Neural-network predictions (not simulated directly)

With ML-r2SCAN+rVV10 with HSE06 band edges, we obtain for the TiN(100) [Fm-3m]/SrBiO3(10-1) [P21/c] contact (remark: this method failed a lab check) an n-type Schottky barrier height of 0.04 eV.
With ML-r2SCAN, we obtain for Na3HfAg2Au (P42/mnm) an electrical resistivity at 300 K of 43.5 μΩ·cm.